Estimated by a model fitted to DFT

| compound | space group | system | method | remark | result |
|---|---|---|---|---|---|
| ZrHfO4 | Pc | K–W complex (K_i–W_Hf), alloy with ordered site occupancy | ML-predicted HSE06 | shallow levels aren't counted | trap level E_t − E_v (-2/-3) 5.07 eV |
| wurtzite AlN | P63mc | Nb on Al's site next to S on N's site | surrogate HSE06 | shallow levels aren't counted | trap level E_t − E_v (+1/0) 4.63 eV |
| monoclinic HfO2 | P21/c | K–Si complex (K_i–Si_O) | surrogate HSE06 | shallow levels aren't counted | trap level E_t − E_v (+5/+3) 2.46 eV |
| h-BN | P63/mmc | Si–Ge complex (Si_B–Ge_B) | ML-estimated HSE06 | shallow levels aren't counted | trap level E_t − E_v (-1/-2) 4.58 eV |
| C | Fd-3m | Sn on C's site next to interstitial Be | estimated HSE06 | shallow levels aren't counted | trap level E_t − E_v (+1/0) 3.21 eV |
| 4H-SiC | P63mc | As on Si's site next to interstitial Cr | ML-predicted HSE06 | shallow levels aren't counted | trap level E_t − E_v (+3/+2) 0.38 eV |
| beta-Ga2O3 | - | Mn–Be complex (Mn_Ga–Be_Ga) | ML-predicted HSE06 | shallow levels aren't counted | trap level E_t − E_v (+2/+1) 0.36 eV |
| anatase TiO2 | I41/amd | W–La complex (W_Ti–La_Ti) | ML-predicted HSE06 | shallow levels aren't counted | trap level E_t − E_v (+1/0) 3.3 eV |
| cubic In2O3 | - | O–K complex (O_i–K_In) | estimated HSE06 | shallow levels aren't counted | trap level E_t − E_v (0/-1) 1.54 eV |
| m-ZrO2 | - | vacancy–Sr complex (V_Zr–Sr_Zr) | estimated HSE06 | shallow levels aren't counted | trap level E_t − E_v (-4/-6) 2.79 eV |